Al2CoSb3 (space group Ibca, No. 73) by ML-r2SCAN+rVV10 -> largest atomic magnetic moment 1.03 μ_B
K2Au3F6 (space group R-3c) by ML-r2SCAN meta-GGA -> interband part of Im ε(ω) at a photon energy of 0.75 eV 0.63
Ni (111) bonded to BaO-ended BaTiO3 (001) (cubic perovskite structure) by ML-r2SCAN+rVV10 (remark: this method failed a lab check) -> contact angle 134 degrees
KZn4Ga (space group P-6m2, No. 187) by ML-r2SCAN meta-GGA -> largest phonon frequency in the Brillouin zone 225 cm^-1
La2Ga3Sn3 (space group Pmmm) by ML-r2SCAN meta-GGA -> ΔEf with SOC -0.54 eV atom⁻¹
KLaMgBr6 (space group P-31c, No. 163) by ML-r2SCAN+rVV10 -> m*h,∥c 4.9 m0
ScCuAl (space group P-62m) by ML-r2SCAN meta-GGA -> plasmonic quality factor −ε1/ε2 at 633 nm 0.15
HgMnCr4Se8 (space group F-43m, No. 216) by ML-r2SCAN and HSE06 -> largest thin-film piezoelectric coefficient e31,f 0.099 C/m²
Ho2NiAs4O10 (space group Cc) by ML-r2SCAN+U -> K/μ 1.92
Ba13Sn8Ge6P22 (space group I-42m, No. 121) by ML-r2SCAN+rVV10 shifted to the HSE06 gap -> direct absorption edge (α = 10 μm⁻¹) 2.10 eV
CaSc2Te3Rh2O13 (space group I-4, No. 82) by ML-r2SCAN+rVV10 -> average volume per atom 12.6 Å3/atom
BeCdS2 (space group R-3m, No. 166) by ML-r2SCAN shifted to the HSE06 gap -> direct absorption edge (α = 1 μm⁻¹) 3.27 eV